ML estimates for possibly hypothetical materials (not simulated directly):

Crystal & Space group & System & Functional & Remark & Result \\
\hline
Li3GeBO5 (001) surface & P21/c & - & ML-r2SCAN meta-GGA & - & ionization potential 6.33 eV \\
amorphous Si-Te-Al (41 at.% Te and 14 at.% Al, balance Si) & - & - & ML-r2SCAN with HSE06's shift & a learned potential made the glass; this method failed a lab check & estimated Tauc gap 1.16 eV \\
Sr0.5Pb0.5Zr0.75Ti0.25O3/KNbO3 on La0.5Bi0.5ScO3(001) & - & - & an ML model of a dielectric-dependent hybrid with spin–orbit coupling & this method failed a lab check & electron barrier from the first layer into the second -1.45 eV \\
1L PbI2/In(001) & - & - & ML-r2SCAN+rVV10 with HSE06 band edges & this method failed a lab check & electron barrier -0.20 eV \\
SrZrO3/PbTiO3 on SrTiO3(001) & - & - & an ML model of a dielectric-dependent hybrid with spin–orbit coupling & this method failed a lab check & electron barrier from the first layer into the second -1.96 eV \\
Zr2Ni2Mo3Pd6 & P-31m & - & ML-r2SCAN meta-GGA & - & bulk modulus 202 GPa \\
ordered Ge0.25Si0.75 & P-4m2 & hydrogen interstitial (H_i) & an ML model of the study of a defect (r2SCAN, against HSE06's band edges) & further charges may be stable & defect's formation energy in mid-gap, under the growth that favours it 2.12 eV \\
amorphous tantalum titanium niobium oxide (Ta0.61Ti0.3Nb0.09O2.35) & - & - & ML-r2SCAN meta-GGA & a learned potential made the glass & static dielectric constant 22.1 \\
MgZrSiPt4Rh & C2/m & - & ML-r2SCAN meta-GGA & - & formation energy -0.90 eV/atom \\
amorphous B47Ni41Ba12 oxide & - & - & ML-r2SCAN+rVV10 & a learned potential made the glass & formation energy -2.30 eV/atom \\
Cl in the Co matrix (T = 900 K) & - & - & ML-r2SCAN meta-GGA & - & free energy of segregation to grain boundaries -1.21 eV \\
amorphous SiO2/HfO2 with an oxide layer of 75% Be and 25% Ti & - & - & ML-r2SCAN meta-GGA & a learned potential made the glass; this method failed a lab check; the HfO2 is largely crystalline & threshold shift 0.117 V \\
GeW2AsSe4 (20-21) surface & P3m1 & from the bulk band edges & ML-HSE06 hybrid DFT & - & ionization potential 5.15 eV \\
amorphous P26Sb25Si11Se38 & - & - & ML-r2SCAN+rVV10 & a learned potential made the glass & formation energy -0.11 eV/atom \\
Na2Ba3Gd2Zn2Zr2O7 & I4/mmm & - & ML-r2SCAN meta-GGA & - & shear modulus 38.3 GPa \\
Hf3Sc2Ni35 & P-4 & - & ML-r2SCAN meta-GGA & - & estimated band gap 0.00 eV \\
K4FeTe3 & Cc & - & ML-r2SCAN meta-GGA & without LO-TO splitting & highest zone-center phonon 213 cm-1 \\
Nb & Im-3m & dilute Cu impurity & ML-r2SCAN meta-GGA & - & heat of solution from its element 0.46 eV \\
Al3AsSe3 & R3m & - & ML-r2SCAN+rVV10 & - & hole mass 0.98 m_e \\
amorphous Fe-Nb-Al (4 at.% Nb and 3 at.% Al, balance Fe) & - & - & ML-r2SCAN meta-GGA & a learned potential made the glass & density 7.59 g/cm³ \\
Sc4Si2GeP & P-6m2 & - & ML-r2SCAN meta-GGA & - & estimated band gap 0.00 eV \\
Sr3V3H21C7N16O17 & P-1 & - & ML-r2SCAN+rVV10 & - & electron effective mass 27.4 m_e \\
K(110) coating on Nb2O5(111) & - & - & ML-r2SCAN+rVV10 & this method failed a lab check & work of separation 1.09 J/m² \\
VNi4Pt4 & P1 & - & ML-r2SCAN meta-GGA & - & estimated band gap 0.00 eV \\
interface between crystalline HfY and a-ZrO2, with 2 interfacial O atoms per nm² & - & - & ML-r2SCAN meta-GGA & a learned potential made the glass; this method failed a lab check & effective work function 3.45 eV \\
BiRhPb2O2F6 & C2 & - & ML-r2SCAN meta-GGA & - & formation energy -2.03 eV/atom \\
KSb2Se4 & P-1 & at T = 300 K & ML-r2SCAN+rVV10 & - & isotopically pure lattice thermal conductivity 0.65 W/(m K) \\
La12Ni6Sb & R-3 & - & ML-r2SCAN meta-GGA & - & estimated band gap 0.00 eV \\
Ge6SiO8 & F-43m & - & ML-r2SCAN meta-GGA & - & mean lattice thermal conductivity with one isotope of each element at 300 K by the Boltzmann equation in r2SCAN 4.3 W/(m K) \\
crystalline Hf3TaN4 on amorphous Al2O3 & - & - & ML-r2SCAN meta-GGA & a learned potential made the glass & unrelaxed work of separation 0.98 J/m² \\
Sn3Ge7S11 & P4/nmm & - & ML-r2SCAN, without spin-orbit coupling, averaged at 300 K, over all directions & - & mean hole mass 0.46 mₑ \\
Ba3SrPa2O9 (0001) surface & P-3m1 & from the bulk band edges & ML-r2SCAN meta-GGA & - & ionization potential 2.67 eV \\